Machine-learning estimates, not calculations

[ML-HSE06] polar orthorhombic HfO2, Mg on Hf's site next to Mo on Hf's site: binding energy at E_F = mid-gap = 0.64 eV
[ML-estimated HSE06] BN (space group F-43m), complex of a single Cl atom replacing N and a single Be atom replacing B at nearest-neighbour separation: binding energy with the Fermi level at mid-gap = 2.11 eV
[surrogate HSE06] monoclinic ZrO2, C interstitial next to Cl on the O sublattice: binding energy (attraction positive) for Cl_O(+1) + C_i(+1) → Cl_O–C_i(+2) = -0.06 eV
[ML-estimated HSE06] cubic Sc2O3 (space group Ia-3), W on Sc's site next to interstitial C: neutral binding energy = 2.64 eV
[ML-predicted HSE06] rutile SnO2, first-neighbour pair formed by the Zr-on-Sn substitution and Sb occupying one Sn site: neutral-state association energy = 0.08 eV
[ML-HSE06] bixbyite In2O3, Na atom occupying an In site next to Si at an In site: defect-pair binding energy for Na_In(0) + Si_In(+1) → Na_In–Si_In(+1) = 1.1 eV
[ML-estimated HSE06] HfZrO4 (space group Pc), nearest-neighbour configuration of C on the O sublattice and Re on the Zr sublattice, an ordered alloy: association energy for C_O(-2) + Re_Zr(-1) → C_O–Re_Zr(-3) = 0.39 eV
[ML-HSE06] θ-Al2O3, complex of a Cu_i interstitial and a Ni atom at an interstitial site: energy lowering upon pairing, Cu_i(+1) + Ni_i(0) → Cu_i–Ni_i(+1) = 0.51 eV
[ML-HSE06] C (space group Fd-3m), single Br atom replacing C adjacent to interstitial F: fixed-charge binding energy for Br_C(+3) + F_i(-1) → Br_C–F_i(+2) = 3.89 eV
[surrogate HSE06] silicon, Ag in place of one Si atom next to an Al_Si substitution: binding energy (positive if they attract) (Ag_Si(+1) + Al_Si(-1) + h⁺ → Ag_Si–Al_Si(+1)) = 1.32 eV
[estimated HSE06] zinc-blende GaAs, one N atom in an interstitial position directly beside O at a site normally held by As: binding energy of the +1 complex = 1.06 eV
[ML-HSE06] 2H-MoS2, one K atom in place of a host Mo atom paired with the S vacancy at nearest-neighbour distance: complex binding energy for total charge 0 = 1.92 eV